Estimates, from a fitted model

For each compound: ML-estimated band gap [electron volts]; ML-estimated atomic volume [Å³ per atom]; ML-estimated Debye temperature Θ_D [kelvins]; ML-estimated modulus of compression [GPa]; ML-estimated static dielectric constant
Ba2Sc2Se5: 1.8 27.8 241 48.7 17
Al3BC0.25N0.75: 1.2 12.13 715 142 18
CsI0.75Br0.25: 6.1 45.7 129 13.3 6.4
Al2.03Ga0.97C0.0003N3: 4.9 10.76 803 204 9
Mg1.85In0.15Ge: 0.64 21.8 418 54 23
Lu1.8Sc0.2O3: 5.7 13.83 403 160 12
Mg0.28Be0.72Co2O4: 2.1 8.81 639 231 10
CuCr0.4Ga0.6TiS4: 0.64 17.99 353 90 21
Ca0.58Zn0.42O: 4.6 12.43 507 118 14
CsLi2As: 1.4 26.3 220 18.3 12
Cu1.95Zn1.1Cd0.96Te0.8Se3.2: 1.2 23.3 217 57 12
K2PbGeSe4: 1.8 29.5 159 20.4 16
Sn0.6Si0.4: 0.62 27.9 291 61 17
H2CoSnO4 [Pc, #7]: 2.8 9.49 477 109 11
RbNbTe2S7: 1.7 26.2 191 21.3 15
Sc4Si2S3O7: 3.4 13.31 541 132 13